C2 Co1 Ti1 (R-3m, rhombohedral) by ML-PBEsol → ρ(300 K) 29.3 micro-ohm cm